Estimates for ideal, clean interfaces

## ScRh3(110) with a V3S(110) overlayer
ML-estimated r²SCAN+rVV10 results
work of separation per unit area: 3.91 J/m^2

## P6/mmm YSi2(10-11) on P21/c MoO2(10-1)
ML-estimated r²SCAN+rVV10 results
work of separation per unit area: 1.53 J/m^2

## NdS2(100) with a NiSb(10-11) overlayer
ML-estimated r²SCAN+rVV10 results
remark: this method failed a lab check: work of separation
work of separation per unit area: 1.4 J/m^2

## Pm-3m LaSn3(100) on P-4m2 HgCdTe2(001) [zincblende (100)]
ML-estimated r²SCAN+rVV10 results
remark: this method failed a lab check: work of separation
work of separation per unit area: 1.28 J/m^2

## NiGe(101) with an Y2BiO2(103) overlayer
ML-estimated r²SCAN+rVV10 results
work of separation per unit area: 1.51 J/m^2

## F-43m AlP(111)B on F-43m BN(110)
ML-estimated r²SCAN+rVV10 results
work of separation per unit area: 0.32 J/m^2

## Pm-3n Nb3Te(100) on Fm-3m ZrN(100)
ML-estimated r²SCAN+rVV10 results
work of separation per unit area: 2.68 J/m^2

## Pt(100) with a body-centered cubic W(110) overlayer
ML-estimated r²SCAN+rVV10 results
work of separation per unit area: 5.9 J/m^2